Compound, Space group, Theory, Static permittivity
ordered CaMg0.5Cd0.5S2, P2/m, ML-HSEsol, 16.1